Values estimated by a neural network.

## Ba$_{2}$ZrGeN$_{4}$ in P2/m, #10
ML-r2SCAN results
shear modulus: 68 GPa

## LiCaBeO4B in P31c
ML-r2SCAN results
formation energy from the elements: -2.85 eV per atom

## Ti2TaP9 in P4/mmm
ML-r2SCAN results
bulk elastic modulus: 135 GPa

## Pb(001) on SiO2(0001) (quartz structure)
ML-r2SCAN+rVV10 with HSE06 band edges results
Schottky barrier height for electrons: 1.84 eV

## PdPt$_{3}$Sc$_{4}$O$_{14}$ in C2/m, #12
ML-r2SCAN results
bulk elastic modulus: 214 GPa

## BaLaMnNbO$_{6}$ in P1, #1
ML-r2SCAN+U results
shear modulus: 61 GPa

## Fm$\bar{3}$m Au(111)/Pnma LaYO$_{3}$(100) interface
ML-r2SCAN+rVV10 with HSE06 band edges results
remark: this method failed a lab check
Schottky barrier height for electrons: 3.77 eV

## Mg$_{x}$Zn$_{1-x}$O (x = 0.0625)/GaN, strained to GaN (0001)
ML-HSE06 with spin–orbit coupling results
remark: this method failed a lab check
CBM of GaN relative to Mg$_{0.0625}$Zn$_{0.9375}$O: 0.26 eV

## tantalum monochloride (TaCl) in Fm$\bar{3}$m, #225
ML-r2SCAN, from the Fermi surface results
average Drude plasma frequency: 3.64 eV

## largely disordered OsMo/a-Al$_{2}$O$_{3}$, interfacial oxygen 7 nm⁻²
ML-r2SCAN results
remark: a learned potential made the glass; this method failed a lab check
effective metal work function: 5.32 eV

## SrPb$_{2}$TeSe$_{2}$ in P$\bar{3}$m1, #164, temperature: 300
ML-r2SCAN+rVV10 results
average lattice thermal conductivity κ$_{L}$ at 300 K without isotope scattering (Boltzmann transport equation, r2SCAN): 1.14 W m-1 K-1

## ScPt5Sn in P4/mmm
ML-r2SCAN results
predicted VBM–CBM gap: 0.00 eV